Properties predicted by machine learning for real and hypothetical materials:

Calculations on Pr3IrTe4 (Cc) with ML-r2SCAN+rVV10 yield a shear modulus of 28.4 GPa.
Calculations on tetragonal francium lithium beryllium telluride FrLiBeTe2 (I-4m2) with ML-HSE yield a predicted band gap of 2.69 eV.
Calculations on TiC(100) with a Cu3Al(100) overlayer with ML-r2SCAN+rVV10 (remark: this method failed a lab check) yield a work of separation of 2.48 J/m².
Calculations on monolayer GeSe on Ag(110) with ML-r2SCAN+rVV10 with HSE06 band edges (remark: this method failed a lab check) yield an electron barrier of 0.74 eV.